Crystal & Functional & Remark & Contact angle (CA) [deg] \\
\hline
Al(111) on BeO(11−20) (wurtzite structure) & ML-r2SCAN+rVV10 & this method failed a lab check & 128 \\
Tl(0001)–Sc$_2$O$_3$(110) interface & ML-r2SCAN+rVV10 & this method failed a lab check & 73 \\
Ta(110)–Nb$_2$C(01$\bar{1}$2) interface & ML-r2SCAN+rVV10 & this method failed a lab check & 64 \\
CuZn(110) on MgF2(110) (rutile structure) & ML-r2SCAN+rVV10 & this method failed a lab check & 134 \\
Ca(001)–rock salt-structured TaN(001) interface & ML-r2SCAN+rVV10 & this method failed a lab check & 0 \\
Sb(0001) on WO3(−101) (monoclinic tungsten trioxide structure) & ML-r2SCAN+rVV10 & this method failed a lab check & 77 \\
Cu(111)–LaGaO$_3$(010) interface & ML-r2SCAN+rVV10 & this method failed a lab check & 88 \\
Cu$_3$Au(111)–MgGa$_2$O$_4$(001) interface & ML-r2SCAN+rVV10 & this method failed a lab check & 120 \\
AgMg(110)–LaInO$_3$(100) interface & ML-r2SCAN+rVV10 & this method failed a lab check & 60 \\
Cr(110)–ZnF$_2$(100) interface & ML-r2SCAN+rVV10 & this method failed a lab check & 119 \\
La(111)–W-ended WC(0001) interface & ML-r2SCAN+rVV10 & this method failed a lab check & 0 \\
CuPd(110)–Li$_2$O(110) interface & ML-r2SCAN+rVV10 & this method failed a lab check & 109 \\
AgMg(110)–V$_2$O$_5$(001) interface & ML-r2SCAN+rVV10 & this method failed a lab check & 41 \\
Ru(0001)–anatase-structured TiO$_2$(001) interface & ML-r2SCAN+rVV10 & this method failed a lab check & 120 \\
Fe(110)–Mo$_2$N(100) interface & ML-r2SCAN+rVV10 & this method failed a lab check & 67 \\
Cd(0001)–ZrC(001) interface & ML-r2SCAN+rVV10 & this method failed a lab check & 0 \\
CoAl(110) on Ta2C(0001) (anti-CdI2 structure) & ML-r2SCAN+rVV10 & this method failed a lab check & 29 \\
Ir(111)–Sr-ended SrMoO$_3$(001) interface & ML-r2SCAN+rVV10 & this method failed a lab check & 112 \\
La(111)–MgAl$_2$O$_4$(001) interface & ML-r2SCAN+rVV10 & this method failed a lab check & 84 \\
Cd(0001) on SiO2(100) (rutile structure) & ML-r2SCAN+rVV10 & this method failed a lab check & 110 \\
Ga(010)–Nb$_2$C(0001) interface & ML-r2SCAN+rVV10 & this method failed a lab check & 0 \\
Mo(110) on TaSi2(10−11) (C40 structure) & ML-r2SCAN+rVV10 & this method failed a lab check & 72 \\
NiAl(110)–Si-ended V$_3$Si(111) interface & ML-r2SCAN+rVV10 & this method failed a lab check & 49 \\
K(110)–Ga-ended Ti$_2$GaC(0001) interface & ML-r2SCAN+rVV10 & this method failed a lab check & 0 \\